Neural-network predictions for real and hypothetical materials (not calculations).

Calculations on amorphous Ni54Cu13B27Al6 with ML-r2SCAN (remark: a learned potential made the glass) yield a formation energy per atom (E_form) of -0.2 eV atom⁻¹.
With ML-r2SCAN+rVV10, we obtain for amorphous Ge14As18Se68 (remark: a learned potential made the glass) a mass density of 4.2 g/cm^3.
Calculations on an amorphous SiO2/HfO2 gate stack with 75% Sn–25% Ta oxide dipole layer with ML-r2SCAN (remark: a learned potential made the glass; this method failed a lab check; the HfO2 is largely crystalline) yield a Vth shift of -0.09 V.
Calculations on Zr3K6P4O18 in Pnma with ML-r2SCAN (remark: without LO-TO splitting) yield an ω_max(Γ) of 1161 cm^-1.